# Estimates from a network trained on simulations for materials that may not exist (not calculations)

crystal & theory & remark & ideal work of separation [J m-2] \\
\hline
P63/mmc SrIn2P2(0001) on P21/c ZrO2(11-1) & ML-r2SCAN+rVV10 & this method failed a lab check & 0.9 \\
W (110) [Im3̄m]/Li₂O (111) [Fm3̄m] & ML-r2SCAN+rVV10 & this method failed a lab check & 0.6 \\
Ta₂Se₃ (101̄) [P2₁/m]/CdSe (101̄0) [P6₃mc] & ML-r2SCAN+rVV10 & this method failed a lab check & 0.3 \\
CaHBr (001) [P4/nmm]/As₂Te₃ (001) [C2/m] & ML-r2SCAN+rVV10 & this method failed a lab check & 0.2 \\
Fm-3m Pt(110) on P6/mmm YGa2(0001) & ML-r2SCAN+rVV10 & this method failed a lab check & 5.2 \\
Pd₇Se₄ (010) [P2₁2₁2]/CaTi₂O₄ (001) [Cmcm] & ML-r2SCAN+rVV10 & this method failed a lab check & 2.1 \\
BaTiO₃ (100) [P4mm]/In (101) [I4/mmm] & ML-r2SCAN+rVV10 & this method failed a lab check & 0.9 \\
As₂Te₃ (001) [C2/m]/Sc₂Se₃ (001) [Fddd] & ML-r2SCAN+rVV10 & this method failed a lab check & 0.4 \\
ZrSi₂ (010) [Cmcm]/AlN (101̄0) [P6₃mc] & ML-r2SCAN+rVV10 & this method failed a lab check & 2.4 \\
Ag₃PO₄ (110) [P4̄3n]/TiO₂ (112) [I4₁/amd] & ML-r2SCAN+rVV10 & this method failed a lab check & 0.9 \\
LaMg (110) [Pm3̄m]/CaO₂H₂ (0001) [P3̄m1] & ML-r2SCAN+rVV10 & this method failed a lab check & 0.6 \\
Cu₃Al (100) [Pmmn]/Si (110) [Fd3̄m] & ML-r2SCAN+rVV10 & this method failed a lab check & 2.6 \\
PbSe (110) [Fm3̄m]/ErMg (110) [Pm3̄m] & ML-r2SCAN+rVV10 & this method failed a lab check & 2.1 \\
ScPtSb (110) [F4̄3m]/PrMg₂ (100) [Fd3̄m] & ML-r2SCAN+rVV10 & this method failed a lab check & 2.1 \\
Zr₃Te (100) [I4̄]/Zr₃GeO₈ (001) [I4̄2m] & ML-r2SCAN+rVV10 & this method failed a lab check & 2.7 \\
P63/mmc BN(0001) on Pm-3m CsBr(110) & ML-r2SCAN+rVV10 & this method failed a lab check & 0.3 \\
Pt₂Si (101) [I4/mmm]/CaSnO₃ (010) [Pnma], lattice match 2 & ML-r2SCAN+rVV10 & this method failed a lab check & 1.6 \\
Sr (0001) [P6₃/mmc]/YBO₃ (100) [Cmcm] & ML-r2SCAN+rVV10 & this method failed a lab check & 1.2 \\
TaMoN (001) [P4/nmm]/LaSeF (0001) [P6₃/mmc] & ML-r2SCAN+rVV10 & this method failed a lab check & 1.0 \\
Pnma SrHfO3(001) on P42/mnm GeO2(100), fit 2 & ML-r2SCAN+rVV10 & this method failed a lab check & 2.1 \\
TiO₂ (100) [P4₂/mnm]/Ti₂O (0001) [P3̄m1] & ML-r2SCAN+rVV10 & this method failed a lab check & 3.6 \\
BeO (101̄0) [P6₃mc]/Ti₃AlN (111) [Pm3̄m] & ML-r2SCAN+rVV10 & this method failed a lab check & 2.0 \\
Ti₅Se₄ (110) [I4/m]/OsP₂ (101) [Pnnm] & ML-r2SCAN+rVV10 & this method failed a lab check & 1.7 \\
Mg₂Ge (110) [Fm3̄m]/SrCu₂O₂ (100) [I4₁/amd] & ML-r2SCAN+rVV10 & this method failed a lab check & 1.4 \\
Ag (110) [Fm3̄m]/NbN (101̄1) [P6̄m2] & ML-r2SCAN+rVV10 & this method failed a lab check & 2.7 \\
Al₂O₃ (100) [C2/m]/AcH₂ (110) [Fm3̄m] & ML-r2SCAN+rVV10 & this method failed a lab check & 0.9 \\
Bi₂O₂S (021) [Pnnm]/Al₂O₃ (0001) [R3̄c] & ML-r2SCAN+rVV10 & this method failed a lab check & 1.3 \\
YPt₂ (100) [Fd3̄m]/BiCuS₂ (001) [Pnma] & ML-r2SCAN+rVV10 & this method failed a lab check & 2.3 \\
TaSb₂ (101̄) [C2/m]/MgPdF₆ (011̄2) [R3̄] & ML-r2SCAN+rVV10 & this method failed a lab check & 1.2 \\
LaN (100) [Fm3̄m]/MnS (100) [Fm3̄m] & ML-r2SCAN+rVV10 & this method failed a lab check & 1.3 \\
ZrTe₂ (0001) [P3̄m1]/CuAlTe₂ (001) [I4̄2d], lattice match 2 & ML-r2SCAN+rVV10 & this method failed a lab check & 0.1 \\
MoSi₂ (001) [I4/mmm]/MoSi₂ (110) [I4/mmm] & ML-r2SCAN+rVV10 & this method failed a lab check & 3.6 \\